Machine-learning estimates, not calculations

| crystal | system | theory | binding energy (positive if they attract) (Fermi level at mid-gap) [eV] |
|---|---|---|---|
| m-HfO2 | interstitial O neighboring an O-on-Hf antisite defect | ML-HSE06 | 1.71 |